A fitted model's guesses for possibly hypothetical materials

compound  theory  remark  unrelaxed work of adhesion [J/m²]
crystalline Lu gate on Al2O3, interfacial oxygen 7 nm⁻²  ML-r²SCAN  a learned potential made the glass  3.73
largely disordered La3Ru on amorphous Al2O3  ML-r²SCAN  a learned potential made the glass  3.56
largely disordered Lu gate on HfSiO4  ML-r²SCAN  a learned potential made the glass  4.14
Cr3Sb gate on Al2O3  ML-r²SCAN  a learned potential made the glass  0.44
crystalline CuTc gate on ZrO2  ML-r²SCAN  a learned potential made the glass  1.85
Al3V gate on HfO2  ML-r²SCAN  a learned potential made the glass  1.88
Ti3V gate on Al2O3  ML-r²SCAN  a learned potential made the glass  4.07
TcTi on amorphous ZrO2  ML-r²SCAN  a learned potential made the glass  3.64
Zr3Au on amorphous SiO2  ML-r²SCAN  a learned potential made the glass  2.26
Pt3Mo on amorphous SiO2  ML-r²SCAN  a learned potential made the glass  0.62
RuGa on amorphous HfO2  ML-r²SCAN  a learned potential made the glass  1.14
Lu3Mg gate on HfO2  ML-r²SCAN  a learned potential made the glass  3.75
largely disordered TiTl gate on SiO2  ML-r²SCAN  a learned potential made the glass  0.77
crystalline TiAlN2 gate on Al2O3, interfacial oxygen 4.5 nm⁻²  ML-r²SCAN  a learned potential made the glass  4.66
IrMn gate on SiO2  ML-r²SCAN  a learned potential made the glass  0.96
Ca3Pd gate on Al2O3  ML-r²SCAN  a learned potential made the glass  2.45
crystalline Hf3NbC4 on amorphous Al2O3  ML-r²SCAN  a learned potential made the glass  1.36
crystalline Hf3TiN4 gate on HfO2  ML-r²SCAN  a learned potential made the glass  2.58
Nb3Y gate on HfO2  ML-r²SCAN  a learned potential made the glass  3.32
crystalline Hf3TiC4 gate on HfO2, interfacial oxygen 2 nm⁻²  ML-r²SCAN  a learned potential made the glass  3.92
crystalline NbFe gate on HfSiO4, interfacial oxygen 7 nm⁻²  ML-r²SCAN  a learned potential made the glass  1.68
Lu3Fe gate on ZrO2  ML-r²SCAN  a learned potential made the glass  4.37
crystalline Mo3AlC4 on amorphous ZrO2  ML-r²SCAN  a learned potential made the glass  2.30
crystalline TaVN2 gate on ZrO2  ML-r²SCAN  a learned potential made the glass  2.52
crystalline PtC on amorphous Al2O3  ML-r²SCAN  a learned potential made the glass  1.48
crystalline MoC gate on Al2O3, interfacial oxygen 4.5 nm⁻²  ML-r²SCAN  a learned potential made the glass  2.19
Pt3Mo gate on Al2O3  ML-r²SCAN  a learned potential made the glass  1.58
Ru3Sb gate on SiO2  ML-r²SCAN  a learned potential made the glass  0.09
Lu3Zr gate on HfO2  ML-r²SCAN  a learned potential made the glass  4.15
largely disordered Cu3Ir on amorphous ZrO2 with 7 O/nm² between them  ML-r²SCAN  a learned potential made the glass  2.60
crystalline W3YN4 on amorphous HfO2  ML-r²SCAN  a learned potential made the glass  2.06
Ti gate on ZrO2  ML-r²SCAN  a learned potential made the glass  4.85